Values estimated by a neural network for materials that may not exist (not first-principles results).

formula	space group	system	method	electron affinity [eV]
monoclinic InYbO₃(001) surface	C2/c, #15	from the bulk band edges	ML-r2SCAN meta-GGA	4.55